Surrogate-model predictions

| Crystal | Method | Remark | Work of separation [J m⁻²] |
|---|---|---|---|
| cubic ZrRh3 (110)/CsCl-type TiRe (100) junction | ML-estimated r²SCAN+rVV10 | - | 5.42 |
| cubic scandium monoselenide (100)/scheelite-type CaZnF4 (101) junction | ML-estimated r²SCAN+rVV10 | this method failed a lab check: work of separation | 1.08 |
| rhombohedral Pt2Te3 (0001)/orthorhombic Ba3P4 (010) junction | ML-estimated r²SCAN+rVV10 | this method failed a lab check: work of separation | 0.5 |
| cubic LaZn (111)/MgCu2-type ZrW2 (111) junction | ML-estimated r²SCAN+rVV10 | - | 4 |
| hexagonal niobium nitride (10-10)/MgCu2-type ZrW2 (100) junction | ML-estimated r²SCAN+rVV10 | - | 3.68 |
| P42/mmc PtS(001) on Fm-3m LiCl(100) | ML-estimated r²SCAN+rVV10 | - | 0.29 |
| monoclinic CuAl (11-2)/delafossite PtCoO2 (01-12) junction | ML-estimated r²SCAN+rVV10 | - | 2.67 |
| orthorhombic hafnium monosilicide (001)/B35 CoSn (20-21) junction | ML-estimated r²SCAN+rVV10 | - | 2.69 |
| hexagonal tungsten carbide (10-10)/tetragonal xenon difluoride (101) junction | ML-estimated r²SCAN+rVV10 | this method failed a lab check: work of separation | 0.51 |
| orthorhombic cobalt monoboride (001)/rhombohedral HgIn (10-14) junction | ML-estimated r²SCAN+rVV10 | - | 2.32 |
| rhombohedral rhodium trifluoride (01-12)/rhombohedral lanthanum aluminate (0001) junction | ML-estimated r²SCAN+rVV10 | - | 2.1 |
| I4/m Ga2Te5(101) on P212121 GeF2(011) | ML-estimated r²SCAN+rVV10 | - | 0.19 |
| monoclinic CuAl (001)/full-Heusler Co2FeAl (100) junction | ML-estimated r²SCAN+rVV10 | - | 4.9 |
| tetragonal dimolybdenum nitride (100)/trigonal SrMg2As2 (0001) junction | ML-estimated r²SCAN+rVV10 | this method failed a lab check: work of separation | 1.47 |
| Ce(001) on Ti-ended TiB2(0001) (aluminium diboride structure) | ML-estimated r²SCAN+rVV10 | this method has passed no lab check, and failed one on pairs that react | 3.04 |
| cubic zirconium carbide (100)/pyrite-type palladium diarsenide (100) junction | ML-estimated r²SCAN+rVV10 | - | 1.46 |
| P42/mnm V8N(110) on P63/mmc MoTe2(0001) | ML-estimated r²SCAN+rVV10 | this method failed a lab check: work of separation | 1.68 |
| titanium nitride (001) coating on bismuth oxide (010) | ML-estimated r²SCAN+rVV10 | this method failed a lab check: a work of adhesion's change between two substrates | 0.85 |
| tetragonal NbPd3 (112)/orthorhombic lanthanum rhodate (110) junction | ML-estimated r²SCAN+rVV10 | this method failed a lab check: work of separation | 2.85 |
| P4132 Ta3Al2C(110) on I4/mmm Pt2Si(100) | ML-estimated r²SCAN+rVV10 | - | 4.04 |
| rhombohedral Bi4Se3 (0001)/hexagonal palladium monotelluride (10-10) junction | ML-estimated r²SCAN+rVV10 | - | 0.41 |
| C2/m TaTe2(20-1) on P4/nmm CaHBr(001) | ML-estimated r²SCAN+rVV10 | this method failed a lab check: work of separation | 0.21 |
| cubic VFeSb (110)/tetragonal barium calcium tungstate (112) junction | ML-estimated r²SCAN+rVV10 | - | 1.94 |
| body-centered cubic sodium (111)/cubic V3Sb (100) junction | ML-estimated r²SCAN+rVV10 | - | 1.13 |
| tetragonal pentatantalum trisilicide (110)/rhombohedral rhodium trifluoride (01-12) junction | ML-estimated r²SCAN+rVV10 | this method failed a lab check: work of separation | 3.51 |
| hexagonal molybdenum phosphide (10-11)/hexagonal SrAgP (10-10) junction | ML-estimated r²SCAN+rVV10 | this method failed a lab check: work of separation | 1.5 |
| chromium (110) coating on Si-terminated lanthanum oxyorthosilicate (010) | ML-estimated r²SCAN+rVV10 | this method failed a lab check: a work of adhesion's change between two substrates | 1.16 |
| cubic titanium carbide (100)/layered hexagonal MgMoN2 (0001) junction | ML-estimated r²SCAN+rVV10 | this method failed a lab check: work of separation | 1.87 |
| titanium nitride (001) coating on Re-terminated rhenium diboride (0001) | ML-estimated r²SCAN+rVV10 | this method has passed no lab check, and failed one on pairs that react | 2.96 |
| tetragonal Hf5Te4 (110)/antifluorite dirhodium phosphide (100) junction | ML-estimated r²SCAN+rVV10 | - | 2.79 |
| titanium disilicide (010) (Cmcm)/α-Co2Si (101) junction | ML-estimated r²SCAN+rVV10 | - | 4.55 |
| I4/mcm CsN3(112) on Fm-3m LaP(100) | ML-estimated r²SCAN+rVV10 | - | 0.55 |